# Predictions of a model fitted to DFT for possibly hypothetical materials (not simulated directly)

[ML-r2SCAN] Mg3TiN3 in Pmn21, (120) surface: half the trace of the surface stress tensor (tensile positive) = 0.94 N/m
[ML-r2SCAN] (221)-oriented Ru₅Fe₃ surface in Cmmm: half the trace of the surface stress tensor (tensile positive) = 2.55 N/m
[ML-r²SCAN+rVV10] (001)-oriented AcYTe₃ surface in Cmcm: half the trace of the surface stress tensor (tensile positive) = 0.10 N/m
[ML-r2SCAN] Ir2C in P-31m, (11-22) surface: half the trace of the surface stress tensor (tensile positive) = 3.35 N/m
[ML-r2SCAN] (213̄4)-oriented In₃ScO₆ surface in R3̄: half the trace of the surface stress tensor (tensile positive) = 0.71 N/m
[ML-r2SCAN] (101̄1)-oriented In₄Pd₃Au surface in R3̄m: half the trace of the surface stress tensor (tensile positive) = 1.51 N/m
[ML-r2SCAN] Al5Zn2TeAs5Se in R3m, (11-20) surface: half the trace of the surface stress tensor (tensile positive) = 0.59 N/m
[ML-r2SCAN] (001)-oriented Ru₂Zn₃ surface in I4/mmm: half the trace of the surface stress tensor (tensile positive) = 1.90 N/m
[ML-r2SCAN] (010)-oriented Sc₂SiSe surface in Cmcm: half the trace of the surface stress tensor (tensile positive) = 1.43 N/m
[ML-r2SCAN] (110)-oriented CoFeAs surface in P4/nmm: half the trace of the surface stress tensor (tensile positive) = 1.52 N/m
[ML-r²SCAN+U] Ni2FeO3Cl in P4/nmm, (101) surface: half the trace of the surface stress tensor (tensile positive) = 1.50 N/m
[ML-r2SCAN] (110)-oriented Ti₂PtMnC surface in P4/mmm: half the trace of the surface stress tensor (tensile positive) = 1.82 N/m
[ML-r2SCAN] HfCo2Sn2 in I4/mmm, (001) surface: half the trace of the surface stress tensor (tensile positive) = 1.05 N/m
[ML-r2SCAN] (011)-oriented ScP₂ surface in Imma: half the trace of the surface stress tensor (tensile positive) = 0.84 N/m
[ML-r2SCAN] (133)-oriented LaPt₂B₂ surface in Fddd: half the trace of the surface stress tensor (tensile positive) = 1.83 N/m
[ML-r2SCAN] (101̄)-oriented Pr₂Co₅Ru₄ surface in C2/m: half the trace of the surface stress tensor (tensile positive) = 1.67 N/m
[ML-r2SCAN] (112)-oriented ScSbO₃ surface in Pnma: half the trace of the surface stress tensor (tensile positive) = 0.67 N/m
[ML-r²SCAN+rVV10] Sn (tin) in Cmce, (101) surface: half the trace of the surface stress tensor (tensile positive) = 0.42 N/m
[ML-r²SCAN+rVV10] Ge8Se7Te in P-1, (001) surface: half the trace of the surface stress tensor (tensile positive) = 0.06 N/m
[ML-r2SCAN] (112)-oriented CaSi₄ surface in I4/mmm: half the trace of the surface stress tensor (tensile positive) = 1.34 N/m
[ML-r2SCAN] (101)-oriented Sc₃Sb₂Se surface in Immm: half the trace of the surface stress tensor (tensile positive) = 0.58 N/m
[ML-r2SCAN] (303̄2)-oriented HfRhSn surface in P6̄2m: half the trace of the surface stress tensor (tensile positive) = 2.28 N/m
[ML-r2SCAN] AgFe(SO4)2 in C2/m, (001) surface: half the trace of the surface stress tensor (tensile positive) = -0.21 N/m
[ML-r2SCAN] (11̄2)-oriented CuGeW₂Se₂I₂O₁₁ surface in P1̄: half the trace of the surface stress tensor (tensile positive) = 0.14 N/m